Approximate values from a learned model for real and hypothetical materials

[ML-evGW0] GeS2 in Fdd2, No. 43: predicted band gap = 4.39 eV